Output of a DFT surrogate for materials that may not exist (not first-principles results):

Ca2MgIn (Fm-3m), In and Ca on each other's sites, charge: 0
functional: ML-r2SCAN meta-GGA
close anti-site pair energy: 1.56 eV